Approximate values from a learned model for materials that may not exist.

[ML-r2SCAN with HSE06 band edges] ZrRu2 on β-Ga2O3(100) (remark: this method failed a lab check): n-type SBH = 0.24 eV
[ML-r2SCAN with HSE06 band edges] Ru2B3 on Ge(111) (remark: this method failed a lab check): n-type SBH = 0.61 eV
[ML-r2SCAN] YScZnOsPt3 (P31m): ΔE_f = -0.83 eV/atom
[ML-r2SCAN+rVV10 with HSE06 band edges] tetragonal BaTiO3(210) covered by PbSe(100): band offset VBM(PbSe) − VBM(BaTiO3) = 2.41 eV
[ML-HSE06] Ti5Si2Hg2O16 (Aem2), neutral V_O defect, O-rich conditions: defect formation enthalpy ΔH_f = 2.23 eV
[ML-r2SCAN+rVV10] CsDy(C2O4)(MoO4)·H2O (P2_1/c): ΔE_f = -2.09 eV/atom
[ML-r2SCAN] Zr36Au17C17PS (Cm): ΔE_f = -0.84 eV/atom
[an ML model of a dielectric-dependent hybrid+SOC] junction between PbTiO3 and PbSn0.25Ti0.75O3, coherently strained to (001)-oriented SrSnO3 (remark: this method failed a lab check): band offset CBM(PbSn0.25Ti0.75O3) − CBM(PbTiO3) = 0.03 eV